{"compound": "Sc₂Rh₅MgB₂ (scandium rhodium magnesium boride)", "space_group": "P4/mbm", "method": "ML-DFT-r2SCAN", "plasma frequency [eV]": 3.47}
{"compound": "Ti-Fe-Mg compound TiFe₄Mg₃", "space_group": "Pmmm", "method": "ML-DFT-r2SCAN", "plasma frequency [eV]": 3.76}
{"compound": "Sr-Ir-Mg compound SrIr₂Mg₂", "space_group": "I4/mmm", "method": "ML-DFT-r2SCAN", "plasma frequency [eV]": 2.58}
{"compound": "LaAgBi2", "space_group": "P4/nmm", "method": "ML-r2SCAN+rVV10", "plasma frequency [eV]": 4.33}
{"compound": "Sc-Zn-Pt compound Sc₃ZnPt₂", "space_group": "P4/mmm", "method": "ML-DFT-r2SCAN", "plasma frequency [eV]": 5.12}
{"compound": "HfTiSbAs", "space_group": "P63mc", "method": "ML-DFT-r2SCAN", "plasma frequency [eV]": 2.30}
{"compound": "Y-Au-Zn compound YAu₆Zn", "space_group": "Pmm2", "method": "ML-DFT-r2SCAN", "plasma frequency [eV]": 5.17}
{"compound": "Mo-Ga-Fe compound MoGa₁₂Fe₆", "space_group": "R-3", "method": "ML-DFT-r2SCAN", "plasma frequency [eV]": 2.20}
{"compound": "MgSc₈In₃C₆ (magnesium scandium indium carbide)", "space_group": "C2/m", "method": "ML-DFT-r2SCAN", "plasma frequency [eV]": 2.75}
{"compound": "CO₂S₂Y₆", "space_group": "C2/m", "method": "ML-DFT-r2SCAN", "plasma frequency [eV]": 2.83}
{"compound": "MgPt₄Si₂ (magnesium platinum silicide)", "space_group": "R-3m", "method": "ML-DFT-r2SCAN", "plasma frequency [eV]": 5.86}
{"compound": "Ge₃In₂N₄", "space_group": "P-1", "method": "ML-DFT-r2SCAN", "plasma frequency [eV]": 2.56}
{"compound": "Bi₂Mn₂Pt₄Rh₅Sc", "space_group": "P1", "method": "ML-DFT-r2SCAN", "plasma frequency [eV]": 2.56}
{"compound": "Zr-Ta-Cu-Rh compound Zr₁₆Ta₂Cu₃Rh₃", "space_group": "I422", "method": "ML-DFT-r2SCAN", "plasma frequency [eV]": 2.12}
{"compound": "Sc-Ag-Cd compound ScAg₂Cd", "space_group": "Fm-3m", "method": "ML-DFT-r2SCAN", "plasma frequency [eV]": 5.26}
{"compound": "Ti6TlBi", "space_group": "Amm2", "method": "an ML model of the bands' velocities (r2SCAN, with PBEsol's spin-orbit correction)", "plasma energy in r2SCAN [eV]": 1.63}
{"compound": "PTeTi", "space_group": "Immm", "method": "ML-DFT-r2SCAN", "plasma frequency [eV]": 1.28}
{"compound": "Al₃CuMg₃MoNi₅", "space_group": "Cmcm", "method": "ML-DFT-r2SCAN", "plasma frequency [eV]": 3.31}
{"compound": "Hf-Ni-Ag-Zn compound Hf₂Ni₃AgZn₂", "space_group": "P3m1", "method": "ML-DFT-r2SCAN", "plasma frequency [eV]": 4.06}
{"compound": "Zr-Mn-Zn compound ZrMn₅Zn₆", "space_group": "Immm", "method": "ML-DFT-r2SCAN", "plasma frequency [eV]": 2.91}
{"compound": "BaCuS₅SrZr", "space_group": "Pmmn", "method": "ML-DFT-r2SCAN", "plasma frequency [eV]": 1.85}
{"compound": "Hf-Ti-Nb-Rh compound Hf₈Ti₄Nb₉Rh₃", "space_group": "Pmmn", "method": "ML-DFT-r2SCAN", "plasma frequency [eV]": 3.12}
{"compound": "SrPtSi₂ (strontium platinum silicide)", "space_group": "P-3", "method": "ML-DFT-r2SCAN", "plasma energy in r2SCAN [eV]": 3.53}
{"compound": "Ag₄As₂Au₃Ca₄Pd₃", "space_group": "P2₁/m", "method": "ML-DFT-r2SCAN", "plasma frequency [eV]": 3.39}
{"compound": "BiCuNiO₄ (bismuth copper nickel oxide)", "space_group": "Imma", "method": "ML-r2SCAN+U", "plasma frequency [eV]": 0.71}
{"compound": "Zr-Nb-Zn compound Zr₄NbZn", "space_group": "R3m", "method": "ML-DFT-r2SCAN", "plasma frequency [eV]": 3.03}
{"compound": "AlBa₈In₂₄Pb₈Tl₃", "space_group": "Cmce", "method": "ML-DFT-r2SCAN", "plasma frequency [eV]": 2.32}
{"compound": "TaNiSe₅ (tantalum nickel selenide)", "space_group": "Cmcm", "method": "ML-r2SCAN+rVV10", "plasma frequency [eV]": 3.11}
{"compound": "Sr3Th2V5Ge10", "space_group": "P4", "method": "ML-DFT-r2SCAN", "plasma frequency [eV]": 1.40}
{"compound": "La-Rh-Al compound La₂RhAl₃", "space_group": "R-3m", "method": "ML-DFT-r2SCAN", "plasma frequency [eV]": 3.89}
{"compound": "Ba-Tl-Sn compound Ba₂Tl₃Sn", "space_group": "Cm", "method": "ML-DFT-r2SCAN", "plasma frequency [eV]": 2.51}
{"compound": "CMnSe₃Te₅Y₁₁", "space_group": "P1", "method": "ML-r2SCAN+rVV10", "plasma frequency [eV]": 1.61}